Q: What does ML-DFT-r2SCAN give for GeSi5 in P1 (temperature: 300)?
A: The isotropic average of the lattice thermal conductivity tensor at 300 K without isotopic disorder (phonon Boltzmann equation, r2SCAN meta-GGA) is 51 W/m·K.

Task: estimate the ML-DFT-r2SCAN result for Ti8Ni4Ge10Mo2P3 in P4/mmm.
Answer: enthalpy of formation -0.6 eV/atom

Q: What does ML-DFT-HSE06 give for the yttrium nickel bromide Y4NiBr6 in Pbam?
A: The estimated band-gap energy is 0.4 eV.

Task: estimate the ML-DFT-r2SCAN result for the CoW–amorphous HfO2 interface, interfacial oxygen 7 nm⁻² (remark: a learned potential made the glass; this method failed a lab check).
Answer: effective work function 4.8 eV

Task: estimate the ML-DFT-r2SCAN result for Y5Sn3 on a SiGe(110) substrate.
Answer: interfacial energy per unit area (γ_int) -0.1 J m⁻²

Q: What does ML-DFT-r2SCAN give for the niobium beryllium carbide Nb4BeC2 in P-3m1?
A: The shear modulus of elasticity is 108 GPa.

Q: What does ML-r²SCAN+rVV10 with HSE06 band edges give for β-BaB2O4(11-20) on top of hexagonal MgTe(10-10)?
A: The Ev(BaB2O4) - Ev(MgTe) is -2.8 eV.

Q: What does ML-DFT-r2SCAN give for Ca8GeHf3O16 in P21/m?
A: The enthalpy of formation is -3.3 eV/atom.

Q: What does ML-DFT-r2SCAN give for Mg4Pt15In intermetallic in P4/mmm?
A: The ωp is 5.0 eV.

Q: What does ML-r²SCAN+rVV10 give for orthorhombic Y3TaO7(010) on an orthorhombic Ge2ON2(110) substrate (remark: this method failed a lab check)?
A: The work of separation W_sep is 1.7 J m⁻².

Task: estimate the ML-r²SCAN+rVV10 with HSE06 band edges result for cubic BaSnO3(100) with a 1T-PdTe2(0001) overlayer, coincidence cell 3 (remark: this method failed a lab check).
Answer: barrier height ΦBn 0.7 eV

Q: What does ML-DFT-r2SCAN give for the aluminum zinc arsenide AlZn4As5 in P3112?
A: The optical dielectric constant calculated with r2SCAN is 16.

Task: estimate the ML-r²SCAN+rVV10 with HSE06 band edges result for F-43m BeS(111)B on Pm-3m SrTiO3(110), fit 3.
Answer: Ev(BeS) - Ev(SrTiO3) 1.5 eV

Q: What does ML-DFT-r2SCAN give for AsGePd in Pmn21?
A: The incompressibility is 113 GPa.

Task: estimate the ML-r²SCAN+rVV10 result for orthorhombic BaAg2(121) on a cubic KBr(100) substrate (remark: this method failed a lab check).
Answer: work of separation W_sep 0.4 J m⁻²

Task: estimate the ML-r²SCAN+rVV10 result for a neutral Nb vacancy in Nb2Se3 in C2/m (Nb-rich).
Answer: formation energy 2.1 eV

Q: What does ML-DFT-HSE06 give for germanium substituting for phosphorus in sodium phosphide NaP in P212121 (remark: further charges may be stable)?
A: The (+/0) charge transition level above the VBM is 0.2 eV.

Task: estimate the ML-r²SCAN+rVV10 result for amorphous Hf68Si32 oxynitride with 44% N (remark: a learned potential made the glass).
Answer: formation energy per atom -2.6 eV/atom

Task: estimate the ML-r²SCAN+rVV10 result for InAs3O9 in R-3m.
Answer: incompressibility 130 GPa

Q: What does ML-DFT-r2SCAN give for Mg4Ni12Pd9Ru3 intermetallic in Pm?
A: The ωp is 3.3 eV.

Task: estimate the ML-DFT-PBEsol result for the (11-24) surface of magnesium selenide MgSe in P63/mmc.
Answer: VBM depth below vacuum 5.4 eV

Task: estimate the ML-PBE0 result for SrZnTe2 in Pnma.
Answer: enthalpy of formation -1.2 eV/atom

Q: What does ML-r²SCAN+rVV10 give for La(111) bonded to Sb2O3(100) (remark: this method failed a lab check)?
A: The work of separation W_sep is 1.2 J m⁻².

Task: estimate the ML-DFT-r2SCAN result for a neutral sulfur vacancy in hafnium tin sulfide HfSnS2 in R-3m (S-rich regime).
Answer: formation energy 3.3 eV

Q: What does ML-DFT-r2SCAN give for amorphous Si46N47H7 at 2.889 g/cm³ (remark: a learned potential made the glass)?
A: The static relative permittivity εr is 10.

Q: What does ML-r²SCAN with HSE06 band edges give for arsenic substituting for sulfur in barium palladium sulfide BaPd2S4 in P21/m (remark: further charges may be stable)?
A: The (+/0) charge transition level above the VBM is 0.5 eV.

Q: What does ML-HSE06+SOC give for In0.125Al0.875As0.125Sb0.875/ZnTe, coherently strained to (001)-oriented ZnTe (remark: this method failed a lab check)?
A: The Ev(In0.125Al0.875As0.125Sb0.875) - Ev(ZnTe) is 0.4 eV.

Task: estimate the ML-DFT-r2SCAN result for ScZrZn4 intermetallic in Immm.
Answer: ρ(300 K) 36 micro-ohm cm

Q: What does ML-r²SCAN with hybrid band edges give for amorphous Al0.6Sn0.4O1.24N0.31 on monolayer MoS2 (remark: a learned potential made the glass; this method failed a lab check)?
A: The conduction band discontinuity (Al0.6Sn0.4O1.24N0.31 minus MoS2) is 0.3 eV.

Task: estimate the ML-DFT-r2SCAN result for Au2BaO16S4 in P1 (remark: without LO-TO splitting).
Answer: highest optical phonon frequency at Γ 1328 cm⁻¹

Task: estimate the ML-DFT-PBEsol result for the (101) surface of GeN2Ta5 in I4/mcm.
Answer: γ_surf 2.5 J m⁻²

Q: What does ML-DFT-r2SCAN give for BLa2O18Pa3Th3 in C2/c?
A: The estimated band-gap energy is 3.2 eV.